Learned estimates of DFT results for materials that may not exist

We ran ML-r2SCAN on B4Cr13Ge7 in #156 and found that its Poisson ratio (ν) is 0.151.
When BaLa2Mg in #123 is calculated with ML-r2SCAN, the Poisson ratio (ν) is 0.241.
We ran ML-r2SCAN+rVV10 on NiCrS4 in P2/m and found that its Poisson ratio (ν) is 0.273.
When Hf3MoN6 in #36 is calculated with ML-r2SCAN, the Poisson ratio (ν) is 0.308.
When Zn4AgAu4 in Cmmm is calculated with ML-r2SCAN, the Poisson ratio (ν) is 0.423.
When Al2SnY in #123 is calculated with ML-r2SCAN, the Poisson ratio (ν) is 0.290.
We ran ML-r2SCAN on AuFe3V in #221 and found that its Poisson ratio (ν) is 0.322.
We ran ML-r2SCAN on K3Te2O6 in R-3 and found that its Poisson ratio (ν) is 0.284.
When Mg2SbSc in #139 is calculated with ML-r2SCAN, the Poisson ratio (ν) is 0.268.
We ran ML-r2SCAN on Ge2Mg6Zn in #189 and found that its Poisson ratio (ν) is 0.251.
When TbRu6S8 in R-3 is calculated with ML-r2SCAN, the Poisson ratio (ν) is 0.303.
We ran ML-r2SCAN on Al2ZnZr2 in #82 and found that its Poisson ratio (ν) is 0.243.
When P2ScSn2Sr in #99 is calculated with ML-r2SCAN+rVV10, the Poisson ratio (ν) is 0.269.
We ran ML-r2SCAN on Al3Ir2Zr4 in #12 and found that its Poisson ratio (ν) is 0.318.
We ran ML-r2SCAN on C3NiSr in #12 and found that its Poisson ratio (ν) is 0.351.
When P12H32O22Eu2 in P-1 is calculated with ML-r2SCAN+rVV10, the Poisson ratio (ν) is 0.316.